formula	space group	system	method	ionization potential [eV]
KCaF3 (potassium calcium fluoride)	Pm-3m	(110) slab, from the bulk band edges	ML-DFT-HSE06	9.57
F12MgSi2Sr (010) surface	P-3	from the bulk band edges	ML-DFT-HSE06	11.22
alpha-As2Cu2O7 (011) surface	-	from the bulk band edges	ML-DFT-r2SCAN	7.49
AgGe9H7O7 (110) surface	P-1	from the bulk band edges	ML-r2SCAN+rVV10	5.22
CdGaCuO4 (cadmium gallium copper oxide)	P1	(111) slab, from the bulk band edges	ML-DFT-HSE06	7.06
CuMn2O5 (copper manganese oxide)	C2/c	(20-1) slab, from the bulk band edges	ML-r2SCAN+U	6.71
In2S6Sr5Te2 (0001) surface	P-3m1	from the bulk band edges	ML-DFT-HSE06	5.65
Fe2TiO5 (iron titanium oxide)	C2/c	(010) slab, from the bulk band edges	ML-r2SCAN+U	7.05
Sr5Ru4O15 (strontium ruthenium oxide)	P-3c1	(10-10) slab, from the bulk band edges	ML-DFT-HSE06	5.64
CaO4S (010) surface	P2/c	from the bulk band edges	ML-DFT-HSE06	8.73
InFeO3	R-3c	(11-20) surface, from the bulk band edges	ML-DFT-HSE06	7.55
Na3NbOS3	Cmc21	(100) surface, from the bulk band edges	ML-DFT-r2SCAN	5.49
MnNb2O6 (manganese niobium oxide)	P42/mnm	(110) slab, from the bulk band edges	ML-r2SCAN+U	6.45
intermetallic BaBe2Bi2 (10-10) surface	P-3m1	from the bulk band edges	ML-r2SCAN+rVV10	2.46
CaMo2O2(P2O7)2	P21/c	(001) surface, from the bulk band edges	ML-r2SCAN+U	8.07
MgHg4S5 (magnesium mercury sulfide)	P3m1	(11-20) slab, from the bulk band edges	ML-DFT-HSE06	5.95
C2Cu2KS2Tl (001) surface	Imma	from the bulk band edges	ML-DFT-HSE06	3.94
Cs2Pt3Se4 (cesium platinum selenide)	Fmmm	(001) slab, from the bulk band edges	ML-DFT-HSE06	3.90
Ca2Sb2Se5 (001) surface	P21/c	from the bulk band edges	ML-r2SCAN+rVV10	5.29
Cu2B2TeS3	C2	(11-1) surface, from the bulk band edges	ML-DFT-r2SCAN	5.04
CaRh2O4 (calcium rhodium oxide)	Pmmn	(001) slab, from the bulk band edges	ML-DFT-r2SCAN	4.21
Sr3Sc4O9 (strontium scandium oxide)	R-3m	(02-27) slab, from the bulk band edges	ML-DFT-HSE06	5.04
SrSeO4	I41/a	(101) surface, from the bulk band edges	ML-DFT-r2SCAN	6.33
Cd3Zn4Al4Se12 (cadmium zinc aluminum selenide)	P1	(012) slab, from the bulk band edges	ML-DFT-r2SCAN	5.79
AgSnAt3	P4/mbm	(100) surface, from the bulk band edges	ML-r2SCAN+rVV10	5.25
ScInAl2O6 (scandium indium aluminum oxide)	P-3m1	(0001) slab, from the bulk band edges	ML-DFT-HSE06	7.77
CFO3Rb3 (0001) surface	R-3c	from the bulk band edges	ML-DFT-r2SCAN	4.11
Ag2CdGeSe4 (102) surface	I-42m	from the bulk band edges	ML-DFT-HSE06	5.97
BaAl2O4 (barium aluminum oxide)	P21/c	(010) slab, from the bulk band edges	ML-DFT-r2SCAN	6.18
LuVO4 (lutetium vanadium oxide)	I41/amd	(101) slab, from the bulk band edges	ML-DFT-HSE06	7.00
Mg2NbO2(SO3)2Cl	P21	(100) surface, from the bulk band edges	ML-DFT-r2SCAN	7.65
Cu2MgSiS4	I-42m	(101) surface, from the bulk band edges	ML-DFT-HSE06	5.87